Machine-learning estimates, not calculations

* bcc Na(100)/hexagonal Pm(0001) stack: estimated r²SCAN+rVV10 work of separation 0.8 J/m²
* P42/mnm FeF2(001) on Fm-3m LuN(100): estimated r²SCAN+rVV10 work of separation 2.2 J/m²
* L10 MnPt(101)/β-Ta2N(11-2-1) stack: estimated r²SCAN+rVV10 work of separation 3.8 J/m²
* P63/mmc Ti(10-11) on Pnma SrNbO3(010): estimated r²SCAN+rVV10 work of separation 3.3 J/m²
* PbFCl-type BaHCl(001)/trigonal SrMg2As2(10-11) stack: estimated r²SCAN+rVV10 work of separation 0.4 J/m²
* rhombohedral Sb2Te2Se(0001)/chalcopyrite AgAlTe2(110) stack: estimated r²SCAN+rVV10 work of separation 0.2 J/m²
* rhombohedral KYS2(0001)/cubic GaAs(111)B stack: estimated r²SCAN+rVV10 work of separation 0.6 J/m²
* AgMg(110) on Nb2C(0001) (anti-CdI2 structure): estimated r²SCAN+rVV10 (remark: this method has passed no lab check, and failed one on pairs that react) work of separation 3.2 J/m²